Estimated by a model fitted to DFT

[surrogate HSE06] α-Al2O3 (R-3c), nearest-neighbour configuration of a single Cl atom replacing O and one Sn atom in place of a host Al atom: defect-pair binding energy for Cl_O(+1) + Sn_Al(-1) → Cl_O–Sn_Al(0) = 0.99 eV
[estimated HSE06] Ge (Fd-3m), Ti interstitial [0], diamond-cubic: hopping barrier for long-range diffusion = 1.24 eV